# Estimates from a network trained on simulations for materials that may not exist (not simulated directly)

[ML-r²SCAN with HSE06 band edges] TaRu on diamond(111) (remark: this method failed a lab check): Schottky barrier Φp = 1.2 eV